Learned estimates of DFT results for materials that may not exist (not simulated directly):

With an ML model of a learned potential, we obtain for amorphous Ge₄₄Si₁₂Se₁₉S₂₅ (at.%) a ρ_mass of 3.64 g cm⁻³. Calculations on amorphous Ge₄₂Si₃₁Sb₂₇ (at.%) with an ML model of a learned potential yield a ρ_mass of 4.79 g cm⁻³.